Machine-learning estimates, not calculations

ML-estimated HSE06 predicts that substitutional Ga on the O site as a nearest neighbour of Ge occupying one Sn site in rutile SnO2 [P42/mnm] (remark: shallow levels aren't counted) has a ε(+5/+3) − E_V of 0.99 eV.